Task: estimate the ML-DFT (r2SCAN) result for Y$_6$CoCu$_5$ in Immm.
Answer: ρ(300 K) 33.2 μΩ·cm

Q: What does ML-DFT (r2SCAN) give for Nb$_2$BN in Cmcm?
A: The ρ(300 K) is 26.1 μΩ·cm.

Task: estimate the ML-DFT (r2SCAN) result for TbCd$_3$ in P6$_3$/mmc.
Answer: ρ(300 K) 25.8 μΩ·cm

Task: estimate the ML-DFT (r2SCAN) result for TaAl$_6$Co$_3$Ru$_{12}$W$_2$ in P3m1.
Answer: ρ(300 K) 33.6 μΩ·cm